Estimated by a model fitted to DFT

| crystal | functional | remark | work of separation [J/m²] |
|---|---|---|---|
| I4/mcm Hf2Si(001) on Fm-3m Na2Se(110) | ML-r2SCAN+rVV10 | this method failed a lab check: work of separation | 1.36 |
| P-3m1 Sc2C(01-11) on Fm-3m TaC(100) | ML-r2SCAN+rVV10 | - | 3.39 |
| Fm-3m HfN(100) on C2/c Pd5B2(201) | ML-r2SCAN+rVV10 | - | 3 |
| La(001)/Si-terminated La2SiO5(010) (X1 oxyorthosilicate structure) | ML-r2SCAN+rVV10 | this method failed a lab check: a work of adhesion's change between two substrates | 1.16 |